Machine-learning estimates, not calculations

## cubic LaSe (100)/hexagonal LaZn5 (10-10) junction
ML-estimated r²SCAN+rVV10 results
work of separation: 1.35 J/m²

## orthorhombic Ag3Sn (001)/orthorhombic Mg2SiO4 (100) junction
ML-estimated r²SCAN+rVV10 results
remark: this method failed a lab check: work of separation
work of separation: 0.87 J/m²

## I4/mmm Mn2Au(001) on Fd-3m YPt2(100)
ML-estimated r²SCAN+rVV10 results
work of separation: 3.42 J/m²

## B2 ThTe (100)/orthorhombic YSi (001) junction
ML-estimated r²SCAN+rVV10 results
work of separation: 2.4 J/m²

## Cr(110) on BaO(110) (rock salt structure)
ML-estimated r²SCAN+rVV10 results
remark: this method failed a lab check: a work of adhesion's change between two substrates
work of separation: 1.56 J/m²

## cementite-type Cr3C (010)/TaN (10-10) (P-62m) junction
ML-estimated r²SCAN+rVV10 results
work of separation: 5.19 J/m²

## cubic PbSe (100)/trigonal BaMg2As2 (10-11) junction
ML-estimated r²SCAN+rVV10 results
work of separation: 0.78 J/m²

## trigonal PtSe2 (0001)/tetragonal HgCdTe2 (112) [zincblende (110)] junction
ML-estimated r²SCAN+rVV10 results
remark: this method failed a lab check: work of separation
work of separation: 0.27 J/m²

## chalcopyrite-type CuPN2 (101)/trigonal CaMg2Sb2 (10-11) junction
ML-estimated r²SCAN+rVV10 results
work of separation: 1.79 J/m²

## rhombohedral Ni3S2 (10-11)/body-centered cubic Nb (100) junction
ML-estimated r²SCAN+rVV10 results
work of separation: 3.53 J/m²

## face-centered cubic Au (111)/monoclinic In2Ge2O7 (110) junction
ML-estimated r²SCAN+rVV10 results
remark: this method failed a lab check: work of separation
work of separation: 0.85 J/m²

## P42/mnm IrO2(101) on I-42d AgInSe2(101)
ML-estimated r²SCAN+rVV10 results
remark: this method failed a lab check: work of separation
work of separation: 1.11 J/m²